Machine-learning estimates, not calculations

estimated r2SCAN+rVV10 run on NiSi2(110)/TaRuSb(110) interface (remark: this method failed a lab check: work of separation) finished: work of separation W_sep = 2.7 J/m2
estimated r2SCAN+rVV10 run on TaTe4(100)/Rh(111) interface finished: work of separation W_sep = 1.6 J/m2
estimated r2SCAN+rVV10 run on Im-3m Na(110) on Pm-3m SrMg(110) finished: work of separation W_sep = 0.7 J/m2
estimated r2SCAN+rVV10 run on C2/m CuAl(10-1) on P4/nmm LaSF(001) (remark: this method failed a lab check: work of separation) finished: work of separation W_sep = 1 J/m2
estimated r2SCAN+rVV10 run on TiSe2(0001)/KN3(001) interface (remark: this method failed a lab check: work of separation) finished: work of separation W_sep = 0.2 J/m2
estimated r2SCAN+rVV10 run on F-43m AlSb(100) on F-43m LiAlGe(110) finished: work of separation W_sep = 1 J/m2
estimated r2SCAN+rVV10 run on Ag(001) on BN(0001) (layered boron nitride type) (remark: this method failed its lab check) finished: work of separation W_sep = 0.4 J/m2
estimated r2SCAN+rVV10 run on Pm-3m TbMg(110) on I-42d CuAlSe2(110) (remark: this method failed a lab check: work of separation) finished: work of separation W_sep = 1.8 J/m2
estimated r2SCAN+rVV10 run on ScS(100)/GaP(110) interface (remark: this method failed a lab check: work of separation) finished: work of separation W_sep = 1 J/m2
estimated r2SCAN+rVV10 run on P-3m1 BaMg2Sb2(0001) on P-3m1 CaZn2As2(0001) finished: work of separation W_sep = 0.9 J/m2
estimated r2SCAN+rVV10 run on Nb2O5(100)/MgTiO3(01-12) interface finished: work of separation W_sep = 2.4 J/m2
estimated r2SCAN+rVV10 run on ScPt(110)/Re(0001) interface finished: work of separation W_sep = 3.6 J/m2
estimated r2SCAN+rVV10 run on NiAs(10-10)/NdGa2(10-11) interface finished: work of separation W_sep = 2 J/m2
estimated r2SCAN+rVV10 run on Y4C5(100)/MnPS3(001) interface (remark: this method failed a lab check: work of separation) finished: work of separation W_sep = 1.2 J/m2
estimated r2SCAN+rVV10 run on Fm-3m K2S(111) on P63/mmc SrIn2P2(0001) finished: work of separation W_sep = 0.5 J/m2
estimated r2SCAN+rVV10 run on hexagonal La(0001)/NbIr3(111) interface finished: work of separation W_sep = 3.7 J/m2